glassy In23Mo19Se58; ML-DFT-r2SCAN (remark: a learned potential made the glass); static relative permittivity: 18